Properties predicted by machine learning (not calculations)

| Compound | Symmetry | Method | Remark | Result |
|---|---|---|---|---|
| CsPt3N6(101) surface | C2/m | ML-DFT-r2SCAN | - | work function Φ 4.2 eV |
| monolayer InSe/ZrSiSe | - | ML-r2SCAN+rVV10 with HSE06 band edges | this method failed a lab check | n-SBH 0.8 eV |
| Ag3SnP7 | P21/m | ML-DFT-r2SCAN | without LO-TO splitting | top zone-centre optical mode 466 cm^-1 |
| Zr2BC2(10-3) surface | C2/m | ML-DFT-r2SCAN | - | work function Φ 3.5 eV |
| Mn5Si3-type Y5Si3 (0001) contact to orthorhombic AlGaN2 (010) [wurtzite (10-10)] | - | ML-r2SCAN+rVV10 with HSE06 band edges | this method failed a lab check | n-SBH 1.7 eV |
| HgBi2N2O8(001) surface | C2/m | ML-DFT-r2SCAN | - | surface energy 0.2 J m⁻² |
| monolayer ZrS3/AuAl2 (111) | - | ML-r2SCAN+rVV10 with HSE06 band edges | this method failed a lab check | n-SBH 0.2 eV |
| monolayer phosphorene/NbSe2 | - | ML-r2SCAN+rVV10 | - | rigid work of separation 0.3 J m⁻² |